Output of a DFT surrogate for possibly hypothetical materials (not calculations).

Crystal & Symmetry & System & Functional & Remark & Result \\
\hline
Cu$_3$Ba$_2$ & Cmcm, no. 63 & - & ML-r²SCAN & - & incompressibility 26.7 GPa \\
ZnNa$_4$S$_3$ & Cc, no. 9 & - & ML-r²SCAN & - & high-frequency dielectric constant ε$_∞$ (r2SCAN) 3.69 \\
Cs2SiTe3 & Cc & Si vacancy & ML-r²SCAN+rVV10 with HSE06 band edges & further charges may be stable & ε(0/−) − E$_v$ 1.29 eV \\
TiCrN$_2$ & Cmcm, no. 63 & - & ML-r²SCAN & - & electrical resistivity at 300 K 43.5 micro-ohm cm \\
largely disordered CrHf/amorphous Al$_2$O$_3$ stack, interfacial oxygen 7 nm⁻² & - & - & ML-r²SCAN & a learned potential made the glass; this method failed a lab check & effective gate work function φ$_m$,eff 3.52 eV \\
a-Fe$_{60}$Hf$_{20}$B$_{20}$ & - & - & ML-r²SCAN & a learned potential made the glass; the modulus is about 15% above a fully relaxed glass's & Young's modulus of elasticity 150 GPa \\
junction between In$_{0.875}$Al$_{0.125}$As$_{0.6875}$P$_{0.3125}$ and In$_x$Ga$_{1-x}$As (x = 0.125), pseudomorphic on Al$_{0.375}$Ga$_{0.625}$As(001) & - & - & ML-HSE06 with spin–orbit coupling & this method failed a lab check & E$_v$(first layer) - E$_v$(second layer) 0.02 eV \\
BiSe$_2$ (2L) & - & - & ML-r²SCAN+rVV10 & this method failed a lab check & separation energy per unit area 0.338 J/m2 \\
In0.125Ga0.875As0.3125Sb0.6875/In0.9375Al0.0625As0.75P0.25 on GaAs(001) & - & - & ML-HSE06 with spin–orbit coupling & this method failed a lab check & E$_c$(second layer) - E$_c$(first layer) -0.48 eV \\
bilayer KF(H2O)2 & - & - & ML-r²SCAN+rVV10 & this method failed a lab check & separation energy per unit area 0.563 J/m2 \\
junction between Sn and Si$_{1-x}$Ge$_x$ (x = 0.21875), pseudomorphic on Si$_{0.34375}$Ge$_{0.65625}$(001) & - & - & ML-HSE06 with spin–orbit coupling & this method failed a lab check & E$_c$(second layer) - E$_c$(first layer) -0.42 eV \\
Hg$_4$Cu$_3$Nb$_3$Zr$_5$Mg$_6$ & I4/mmm, no. 139 & - & ML-r²SCAN & - & plasma energy 3.28 eV \\